Estimates, from a fitted model

Each compound, then its ML-estimated lowest direct gap [eV]
rhombohedral EuKO2 (R-3m, rhombohedral): 2.9
orthorhombic Cu2O4Si (Fddd, orthorhombic): 2.5
Al8Si3O10: 3.2
Ge0.2Sn0.8S: 1.4
Nb2PtS4Se2: 0.64
MgO12P2Yb4: 3.2
Cu4GeO4: 1.7
GdCo2O4 (R-3m): 2.6
AlS3Tb: 3.1
orthorhombic BiO0.3Te0.7I (Pnma, orthorhombic): 0.9
Tl0.95H0.05Cl: 3.7
La2MgFe2S6O9: 2.6
Cu2MgSi0.3Sn0.7Se4: 1.6
Ba0.88Pb0.12TiO3: 3.5
AgCdHg2InSe5: 0.9
OSn4Te3: 0.30